Machine-learning estimates, not calculations

Calculations on a film of P4/mmm TiAl(101) on R$\bar{3}$m Bi(01$\bar{1}$2) with surrogate r2SCAN+rVV10 yield a separation work of 1.87 J/m^2. Calculations on a film of P6$_{3}$/mmc TaS$_{2}$(0001) on Pnnm RuP$_{2}$(010) with surrogate r2SCAN+rVV10 (remark: this method failed a lab check: work of separation) yield a separation work of 0.73 J/m^2.